Machine-learning estimates, not calculations

ML-estimated r2SCAN+rVV10 run on film of P6_3/m Nb3Te4(10-10) on I4/m Nb5Te4(110) finished: work of separation = 0.8 J/m²
ML-estimated r2SCAN+rVV10 run on film of P6_3/mmc Ti2GaN(0001) on Fm-3m praseodymium dihydride (111) finished: work of separation = 2.4 J/m²